chalcopyrite CuAlTe₂, interstitial Te; ML-DD-RSH-CAM (remark: further charges may be stable); acceptor ionization energy (1-/0) 1.66 eV
ordered Mg₀.₇₅Cd₀.₂₅S (P-43m, No. 215), Zn interstitial; an ML model of the study of a defect (r2SCAN, against HSE06's band edges) (remark: further charges may be stable); formation energy of the defect with the Fermi level at mid-gap, under growth conditions that favour it 1.36 eV
Co₃SiN (Pm-3m, No. 221); ML-r2SCAN meta-GGA (remark: without LO-TO splitting); highest phonon wavenumber at q = 0 (without LO–TO splitting) 596 1/cm
amorphous Ta-Sc-Si-O (cation ratio Ta:Sc:Si = 63:26:11); ML-r2SCAN meta-GGA (remark: a learned potential made the glass); formation energy -3.07 eV/atom
Li₂Ge₃O₇ (P-4n2, No. 118), (110) slab; ML-r2SCAN meta-GGA; valence band maximum below the vacuum level 6.90 eV
MgCrP₂S₆ (P2₁/c, No. 14), (001) slab, from the bulk band edges; ML-HSE06 hybrid DFT; valence band maximum below the vacuum level 6.60 eV
β-Al0.5In0.25Ga1.25O3/β-Al0.75Ga1.25O3 on β-Al0.75In0.25GaO3(−201); an ML model of a dielectric-dependent hybrid+SOC (remark: this method failed a lab check); hole barrier from β-Al₀.₅In₀.₂₅Ga₁.₂₅O₃ into β-Al₀.₇₅Ga₁.₂₅O₃ 0.26 eV
Ag₂Te₂Se (C2/m, No. 12), (40-3) slab; ML-r2SCAN+rVV10; work function Φ 5.06 eV
U₂Lu₂TiSi₄ (P4₁2₁2, No. 92); ML-r2SCAN meta-GGA; predicted energy band gap 0.00 eV
Gd2Ge2O7 (C2/m); ML-HSE06 hybrid DFT; high-frequency relative permittivity 3.21
La2ZnVO6 (P-1); ML-r2SCAN+U; conduction-band effective mass 5.9 m0
RbYF₄ (Pnma, No. 62), (001) slab, from the bulk band edges; ML-r2SCAN meta-GGA; valence band maximum below the vacuum level 7.22 eV
WMoSe₃S (P2₁/m, No. 11); ML-r2SCAN+rVV10; formation enthalpy -0.72 eV/atom
BaBr₆ (I4mm, No. 107), (110) slab; ML-r2SCAN+rVV10; valence band maximum below the vacuum level 6.77 eV
CsGaTeS (I2₁2₁2₁, No. 24), Be interstitial; an ML model of the study of a defect (r2SCAN+rVV10, against HSE06's band edges) (remark: further charges may be stable); formation energy of the defect with the Fermi level at mid-gap, under growth conditions that favour it 2.47 eV
LiAlO₂(100)–NiAl(110) interface; ML-r2SCAN+rVV10 with HSE06 band edges; electron injection barrier 2.52 eV
hexagonal BN(0001) on a ZnCr₂O₄(111) substrate; ML-r2SCAN+rVV10 with HSE06 band edges; hole barrier from BN into ZnCr₂O₄ -0.74 eV
YPd₄RhZr₂ (R-3m, No. 166); ML-r2SCAN meta-GGA; Drude plasma energy ħΩ_p 3.63 eV
Ti6GePd (Pm-3), (321) surface; ML-r2SCAN meta-GGA; work function Φ 3.56 eV
Ca₃Co₄B₄C₃ (Pmmm, No. 47); ML-r2SCAN meta-GGA; modulus of rigidity 85 GPa
Sn₂Sb₂Se₅ bilayer; ML-r2SCAN+rVV10 (remark: this method failed a lab check); interlayer separation energy 0.324 J/m²
NiAu2InO6 (C2/c); ML-r2SCAN+U; formation enthalpy -0.77 eV/atom
Bi₇Ru₁₆SbO₄₈ (P-31m, No. 162); ML-r2SCAN meta-GGA; modulus of rigidity 60 GPa
Zr₉Ni₂P₄ (P4/mbm, No. 127), (201) slab; ML-r2SCAN+rVV10; E_surf 2.10 J/m²
Ag₂₈N₂O₄₁ (P-1, No. 2); ML-r2SCAN meta-GGA; formation enthalpy -0.19 eV/atom
K₄Ce₃Sb₅PAu₅ (C2/c, No. 15); ML-r2SCAN meta-GGA; modulus of rigidity 21.0 GPa
CaSnO₃/CaTiO₃ heterojunction grown on KTa₀.₂₅Nb₀.₇₅O₃(001); an ML model of a dielectric-dependent hybrid+SOC (remark: this method failed a lab check); hole barrier from CaSnO₃ into CaTiO₃ -0.91 eV
La₆Zr₉RuPt₂ (P3m1, No. 156); ML-r2SCAN meta-GGA; Drude plasma energy ħΩ_p 2.35 eV
V2Hf3Ge3 (P63/mcm), (11-22) surface; ML-r2SCAN meta-GGA; E_surf 2.03 J/m²
Li(110) on LaScO3(100) (orthorhombic perovskite structure); ML-r2SCAN+rVV10 (remark: this method failed a lab check); work of separation (WoS) 1.22 J/m²
fcc Ag, dilute Mo impurity; ML-r2SCAN meta-GGA; solution enthalpy referenced to the pure solute element 2.63 eV
CoPdZn₂ (I4/mmm, No. 139); ML-r2SCAN meta-GGA; formation enthalpy -0.25 eV/atom